* AlFe4Ge3C2 in Pm, (110)-oriented surface: an ML model of the study of adsorption in HSE06+D4 (starting from r²SCAN's structures) ΔE_ads of H (HSE06-D4) -0.6 eV
* Ca2PbS3 in Cmcm, (010)-oriented surface: an ML model of the study of adsorption in HSE06 (starting from r²SCAN+rVV10's structures) HSE06 adsorption energy of CO -0.2 eV